Task: estimate the ML-r2SCAN+rVV10 result for amorphous Mo59Bi41 oxide (remark: a learned potential made the glass).
Answer: gravimetric density 6.49 g/cc

Q: What does ML-r2SCAN+rVV10 with HSE06 band edges give for the Cr(110)/SnO₂(110) interface?
A: The barrier height ΦBn is -0.44 eV.